# Learned estimates of DFT results

## CaGe on GaP(110)
ML-r2SCAN results
interfacial energy σ: -0.07 J m-2

## Nb2AlC on SiGe(110)
ML-r2SCAN results
interfacial energy σ: 0.43 J m-2

## PdSb on β-Ga2O3(100)
ML-r2SCAN results
interfacial energy σ: 1.35 J m-2

## Fe3Si on O-terminated diamond(110)
ML-r2SCAN results
interfacial energy σ: 0.14 J m-2

## Ni4B3 on O-terminated diamond(001)
ML-r2SCAN results
interfacial energy σ: -1.10 J m-2

## Zr2Si on InAlAs2(001)
ML-r2SCAN results
interfacial energy σ: 0.17 J m-2

## Pd2Si on 4H-SiC(0001)
ML-r2SCAN results
interfacial energy σ: 1.86 J m-2

## Ni2B on GaSb(100)
ML-r2SCAN results
interfacial energy σ: 1.06 J m-2

## NiP on Cd2SeTe(110)
ML-r2SCAN results
interfacial energy σ: 1.10 J m-2

## Nb3Au2 on AlN(0001)
ML-r2SCAN results
interfacial energy σ: 2.09 J m-2

## RuSb on Si(110), with Er segregated at the interface
ML-r2SCAN results
interfacial energy σ: -0.62 J m-2

## Nb2Se3 on O-terminated diamond(100)
ML-r2SCAN results
interfacial energy σ: -2.09 J m-2

## ErAs on CdTe(001)
ML-r2SCAN results
interfacial energy σ: 0.26 J m-2

## TaC on InGaAs2(001)
ML-r2SCAN results
interfacial energy σ: 1.28 J m-2

## NbGa3 on ZnS(001)
ML-r2SCAN results
interfacial energy σ: 1.00 J m-2

## Y5Si3 on diamond(100)
ML-r2SCAN results
interfacial energy σ: 3.45 J m-2

## Os on β-Ga2O3(010)
ML-r2SCAN results
interfacial energy σ: 3.39 J m-2

## Pt5Ga3 on Ga2AsSb(001)
ML-r2SCAN results
interfacial energy σ: 0.38 J m-2

## Be on AlAs(110)
ML-r2SCAN results
interfacial energy σ: 1.86 J m-2

## Sr on BeTe(001)
ML-r2SCAN results
interfacial energy σ: -2.74 J m-2

## Ta2Si on c-BN(110)
ML-r2SCAN results
interfacial energy σ: 3.96 J m-2

## NiP3 on 4H-SiC(000-1)
ML-r2SCAN results
interfacial energy σ: 1.53 J m-2

## Zr2Si on ZnTe(001)
ML-r2SCAN results
interfacial energy σ: 0.45 J m-2

## ZrBi on InAlAs2(110)
ML-r2SCAN results
interfacial energy σ: 0.24 J m-2